Estimates, from a fitted model

For each compound: ML-estimated fundamental band gap [eV]; ML-estimated static dielectric constant; ML-estimated enthalpy of formation from the elements [eV/atom]; ML-estimated volume per atom [Å³]; ML-estimated compression modulus [gigapascals]
BaLaAlTe0.05S3.95 | 3.48 13.6 -2.1 25.5 47.7
CsTbBaSe3 | 2.83 11.2 -2.1 33.9 32.7
PrAl3Se6 | 2.35 13.6 -1.4 24.8 43.5
Ba2NiO8Sb2 | 3.00 13.1 -2.2 14.41 106
LiMn1.85Zn0.15O4 (Fd-3m) | 1.35 11.8 -2.1 9.97 131
K2Nb2Rh2O9 | 2.00 12.3 -2.1 14.21 90
Y2(RuO3)3 | 0.26 16.8 -2.2 11.55 196
RbI0.2Br0.8 | 6.36 4.80 -2.0 42.6 13.4
Ce0.85Sm0.15O1.85 | 3.18 23.3 -3.8 13.68 190
F2 | 6.13 2.82 -0.22 15.15 4.01
Bi2Te0.94Se2.06 | 0.24 101 -0.25 30.0 42.0
K3Al0.5Cu2Bi4.5S10 | 0.98 29.8 -0.69 24.9 38.8
NaMn0.1Si3B0.9O8 | 5.73 5.9 -3.0 11.52 72
Ba6Se5Cl2 | 3.42 10.6 -2.4 34.5 36.8
BaSn0.8Al0.2Cl3 | 2.99 13.6 -2.1 30.5 25.5
BiBr0.9Cl0.1O | 2.75 46.0 -1.2 20.6 43.9
ordered Na0.5Li0.5PS2 | 2.46 11.4 -0.74 20.8 22.7
Fe2SiTe4 | 0.45 17.9 -0.21 25.0 29.4
Sr2NbBiO6 (P21/c) | 2.80 66 -2.7 14.71 119
Ga4SiO8 | 5.54 10.0 -2.5 10.56 179
SrPdSO (P63mc) | 1.34 12.8 -1.7 18.77 66
Bi0.002Te0.003Sr0.999Se0.999 | 3.95 9.6 -2.3 30.3 47.2
K3Al3Tl4Te8S6 | 1.35 16.7 -0.71 30.6 21.5
Mn0.95Zn0.05GeN2 | 2.67 11.8 -0.40 12.02 165
PbHo0.05Te0.45Se0.35S0.15 | 0.40 246 -0.48 30.3 45.9
Zr0.5Ta1.5N3.03O0.12 | 1.55 58 -1.3 11.17 269
Li0.1Zn0.9Ge1.2Ga0.8N3 | 3.15 10.0 -0.48 11.58 176
K2La3Nb7Cd4O27 | 3.65 41.4 -2.8 13.70 111
Na4Ge5Sb8Se24 | 1.52 28.1 -0.43 27.2 24.2
O7Rb2Sb4 | 3.03 9.6 -1.6 20.3 23.8
Cu2S0.54Se3.46SnZn | 1.08 12.8 -0.49 22.6 63
W0.99Te0.01O3 | 2.77 75 -2.2 13.66 113